Values estimated by a neural network for possibly hypothetical materials (not first-principles results):

When the Na_i defect in CuMg4O5 (space group Pnnm, #58) is calculated with an ML model of the study of a defect (r2SCAN, against HSE06's band edges) (remark: further charges may be stable), the defect's formation energy in mid-gap, under the growth that favours it is 4.86 eV.
We ran ML-r2SCAN with HSE06 band edges on the C_i defect in C18H30CoN8O10 (space group P-1, #2) (at the chemical potential limit most favorable to the defect) (remark: further charges may be stable) and found that its formation energy with Fermi level in mid gap is 3.72 eV.
We ran ML-r2SCAN with HSE06 band edges on the Nb_Cu defect in SrCuAs (space group P6_3/mmc, #194) (at the chemical potential limit most favorable to the defect) (remark: further charges may be stable) and found that its formation energy with Fermi level in mid gap is 2.82 eV.
When the H_i defect in KLiGeB2S6 (space group P2_1, #4) is calculated with an ML model of the study of a defect (r2SCAN+rVV10, against HSE06's band edges) (remark: further charges may be stable), the defect's formation energy in mid-gap, under the growth that favours it is 1.43 eV.
We ran ML-r2SCAN with HSE06 band edges on the V_Zn defect in ZnBe4S5 (space group I-4, #82) (at the chemical potential limit most favorable to the defect) (remark: further charges may be stable) and found that its formation energy with Fermi level in mid gap is 0.99 eV.
We ran ML-r2SCAN+rVV10 with HSE06 band edges on Se on Te's site in GaGeTe3 (space group R-3) (in the growth that favours it most) (remark: further charges may be stable) and found that its formation energy with Fermi level in mid gap is 0.10 eV.
We ran ML-r2SCAN with HSE06 band edges on the N_i defect in ZnAl10O16 (space group R3m, #160) (at the chemical potential limit most favorable to the defect) (remark: further charges may be stable) and found that its formation energy with Fermi level in mid gap is 6.46 eV.
When the H_i defect in Cd3BeS4 (space group P-43m, #215) (at the chemical potential limit most favorable to the defect) is calculated with ML-r2SCAN with HSE06 band edges (remark: further charges may be stable), the formation energy with Fermi level in mid gap is 1.37 eV.
We ran ML-r2SCAN+rVV10 with HSE06 band edges on the Al_Si defect in Cu2BeSiTe4 (space group I-42m, #121) (at the chemical potential limit most favorable to the defect) (remark: further charges may be stable) and found that its formation energy with Fermi level in mid gap is -0.13 eV.
When Si vacancy in Zr2Pt2GeSi (space group I-42d) (in the growth that favours it most) is calculated with ML-r2SCAN with HSE06 band edges (remark: further charges may be stable), the formation energy with Fermi level in mid gap is 2.96 eV.
We ran ML-r2SCAN with HSE06 band edges on the Sb_Sr defect in Sr2TiAlSbO4F (space group P2_1, #4) (at the chemical potential limit most favorable to the defect) (remark: further charges may be stable) and found that its formation energy with Fermi level in mid gap is 2.17 eV.
When the Zn_i defect in copper selenate (space group Pnma, #62) is calculated with an ML model of the study of a defect (r2SCAN, against HSE06's band edges) (remark: further charges may be stable), the defect's formation energy in mid-gap, under the growth that favours it is 1.93 eV.
We ran ML-r2SCAN with HSE06 band edges on the Mg_Er defect in ErMoO4F (space group P2_1/c, #14) (at the chemical potential limit most favorable to the defect) (remark: further charges may be stable) and found that its formation energy with Fermi level in mid gap is 1.38 eV.
We ran an ML model of the study of a defect (r2SCAN, against HSE06's band edges) on the Ag_i defect in Al2SiO5 (space group P-1, #2) (remark: further charges may be stable) and found that its defect's formation energy in mid-gap, under the growth that favours it is 6.92 eV.
When the Ca_In defect in PtIn6Ge2O9 (space group Fm-3m, #225) (at the chemical potential limit most favorable to the defect) is calculated with ML-r2SCAN with HSE06 band edges (remark: further charges may be stable), the formation energy with Fermi level in mid gap is 1.25 eV.
We ran ML-r2SCAN with HSE06 band edges on the C_N defect in GaAl2N3 (space group Cc, #9) (at the chemical potential limit most favorable to the defect) (remark: further charges may be stable) and found that its formation energy with Fermi level in mid gap is 2.62 eV.
We ran ML-r2SCAN with HSE06 band edges on the N_Te defect in Co2Ge3Te3 (space group R-3, #148) (at the chemical potential limit most favorable to the defect) (remark: further charges may be stable) and found that its formation energy with Fermi level in mid gap is 4.06 eV.
When the In_Ge defect in GeSiS3 (space group P2_1/c, #14) (at the chemical potential limit most favorable to the defect) is calculated with ML-r2SCAN+rVV10 with HSE06 band edges (remark: further charges may be stable), the formation energy with Fermi level in mid gap is 0.77 eV.
When Hf on O's site in MgO (space group Fm-3m) is calculated with an ML model of the study of a defect (r2SCAN, against HSE06's band edges) (remark: further charges may be stable), the defect's formation energy in mid-gap, under the growth that favours it is 6.05 eV.
We ran an ML model of the study of a defect (r2SCAN+rVV10, against HSE06's band edges) on interstitial H in ZnBe3Te4 (space group I-42m) (remark: further charges may be stable) and found that its defect's formation energy in mid-gap, under the growth that favours it is 1.74 eV.
We ran an ML model of the study of a defect (r2SCAN+rVV10, against HSE06's band edges) on the H_i defect in Ag2HgGeTe2S2 (space group C2, #5) (remark: further charges may be stable) and found that its defect's formation energy in mid-gap, under the growth that favours it is 1.00 eV.
When the Cd_i defect in SrCdS2 (space group Pcca, #54) (at the chemical potential limit most favorable to the defect) is calculated with ML-r2SCAN+rVV10 with HSE06 band edges (remark: further charges may be stable), the formation energy with Fermi level in mid gap is 1.23 eV.
When the Cl_Te defect in BiSiTe3 (space group P-31m, #162) (at the chemical potential limit most favorable to the defect) is calculated with ML-r2SCAN+rVV10 with HSE06 band edges (remark: further charges may be stable), the formation energy with Fermi level in mid gap is 0.75 eV.
When the Mg_Cu defect in copper indium telluride (space group I-42d, #122) (at the chemical potential limit most favorable to the defect) is calculated with ML-r2SCAN+rVV10 with HSE06 band edges (remark: further charges may be stable), the formation energy with Fermi level in mid gap is 0.44 eV.